Surrogate-model predictions

Pbam Ru5Si3(110) on P63mc PbI2(0001) [4H polytype] by ML-predicted r2SCAN+rVV10 (remark: this method failed a lab check: work of separation) -> work of separation per unit area 0.87 J/m2
magnesium oxide (001) with a cadmium (0001) overlayer by ML-predicted r2SCAN+rVV10 (remark: this method failed a lab check: a work of adhesion's change between two substrates) -> interface separation energy 0.45 J/m2
P21/c Pt5Se4(001) on Pm-3m CoAl(110) by ML-predicted r2SCAN+rVV10 -> work of separation per unit area 2.12 J/m2
yttrium pyrogermanate (001)/4H silicon carbide (10-10) interface by ML-predicted r2SCAN+rVV10 -> work of separation per unit area 2.25 J/m2
silver bromide (100)/AgLaOS (001) interface by ML-predicted r2SCAN+rVV10 -> work of separation per unit area 0.99 J/m2
TmIn3 (100)/Nb5N6 (10-10) interface by ML-predicted r2SCAN+rVV10 -> work of separation per unit area 2.98 J/m2
Nb2B3 (010)/gadolinium niobate (110) interface by ML-predicted r2SCAN+rVV10 (remark: this method failed a lab check: work of separation) -> work of separation per unit area 1.61 J/m2
platinum monogermanide (001)/yttrium disilicate (110) interface by ML-predicted r2SCAN+rVV10 (remark: this method failed a lab check: work of separation) -> work of separation per unit area 0.83 J/m2